Estimates, from a fitted model

# ML-estimated shear modulus G [gigapascals]
GeH2Ni2O7Si 63
Ta0.088Al0.8Co6.32W0.792 (space group Pm-3m, No. 221) 97
Ti0.9V0.1C0.98 194
YBiGa 31.3
Cs2I2MnO6P2 13.3
selenium dichloride 5.5
Gd2CuAl2O7 84
CoCu2Ga (space group Fm-3m, No. 225) 65
Ce2Ga3Sb11Sr9 23.2
Zr6Ga2Co 52
perovskite GaO3Sm 92
ErSn4Zn 31.3
NbMgYb 27.5
Gd4As3C4 43.3
Ca1.5Sm2.5Bi3 28.1
dichromium carbide 136
TiGe1.98Al0.02 86
FeTaZr 60
FeZr 65
Zr0.8Y0.2O1.91 86
LaMn2Pd2 27.0
Ce2Ge6O3 42.9
LaMo2 32.0
AlBIr 110
Al2In2O7Sr (space group I4/mmm, No. 139) 63
Ge0.929Al0.071O1.972H0.016 42.8
CaFe2As1.92P0.08 27.4
Nb5GeZn2 89
Fe0.02In0.98 8.0
TiNb0.0485C0.9215 190
Al3Hg2 23.6
Be0.74Fe0.18Mg0.08Al1.393Pr0.597O4 97